According to ML-r²SCAN, Ca2RuPtGa4 (space group Amm2) has an estimated band gap with SOC of 0.00 eV.